Neural-network predictions for known or invented materials (not first-principles results)

When intermetallic YCu₂Al₅ [Immm] is calculated with ML-r²SCAN, the electron-phonon resistivity at 300 K is 11.7 μΩ cm.
We ran ML-PBEsol on intermetallic Sc₃Mg [I4/mmm] and found that its electron-phonon resistivity at 300 K is 69 μΩ cm.
We ran ML-r²SCAN on DyMg2Cr3 [I4/mmm] and found that its electron-phonon resistivity at 300 K is 50 μΩ cm.
We ran ML-r²SCAN on Zr₂₀MnSi₂Sn₁₄ [P1] and found that its electron-phonon resistivity at 300 K is 115 μΩ cm.